Surrogate-model predictions for real and hypothetical materials (not calculations).

Crystal	Space group	Theory	Predicted E_g [eV]
FeAl31O48	R3	ML-DFT-HSE06	4.2